Machine-learning estimates, not calculations

* baddeleyite-type HfO2, Sc substituting for Hf paired with substitutional Na on the Hf site at nearest-neighbour distance: ML-predicted HSE06 (remark: shallow levels aren't counted) -1/-2 level relative to the VBM 1.25 eV
* 4H-SiC (space group P63mc), Sb at a site normally held by Si in the first coordination shell of P on the C sublattice: ML-predicted HSE06 (remark: shallow levels aren't counted) ε(+2/0) above the valence band maximum 2.68 eV
* tetragonal ZrO2, Ni interstitial with charge +2: ML-r2SCAN energy barrier for diffusion (excluding formation) 2.04 eV
* α-GaN, complex of the Mo-on-Ga substitution and In at a site normally held by Ga at nearest-neighbour separation: ML-predicted HSE06 (remark: shallow levels aren't counted) energy of the +3/+2 transition above the valence band top 0.79 eV
* α-quartz SiO2, one F atom in place of a host O atom directly beside Ba substituting for Si: surrogate HSE06 complex binding energy for total charge +1 2.62 eV
* sapphire (Al2O3), substitutional Lu on the Al site immediately neighbouring the C-on-Al substitution: ML-estimated HSE06 binding energy for C_Al(+1) + Lu_Al(0) → C_Al–Lu_Al(+1) 0.52 eV
* beta-Ga2O3 (space group C2/m), nearest-neighbor pair of a Be atom at an interstitial site and substitutional N on the O sublattice: ML-HSE06 (remark: shallow levels aren't counted) +3/+1 charge-state transition energy above the VBM 0.94 eV
* wurtzite AlN, germanium atom occupying an aluminum site next to substitutional phosphorus on the aluminum sublattice: ML-estimated HSE06 (remark: shallow levels aren't counted) depth of the +3/+1 level below the CBM 2.4 eV
* fluorite CeO2, Sc on Ce's site next to interstitial C: estimated HSE06 energy released by the reaction Sc_Ce(-1) + C_i(-2) → Sc_Ce–C_i(-3) 0.47 eV
* germanium, nearest-neighbour configuration of Sb occupying one Ge site and the N interstitial: ML-HSE06 (remark: shallow levels aren't counted) (+2/+1) level measured from the valence band maximum 0.01 eV
* diamond, Bi on C's site next to Cl on C's site: ML-HSE06 (remark: shallow levels aren't counted) ε(+2/+1) referenced to the valence band edge 1.9 eV
* α-quartz germanium dioxide, complex of H in an interstitial position and vanadium in an interstitial position: ML-HSE06 binding energy (positive if they attract) (H_i(+1) + vanadium_i(+2) → H_i–vanadium_i(+3)) -1.09 eV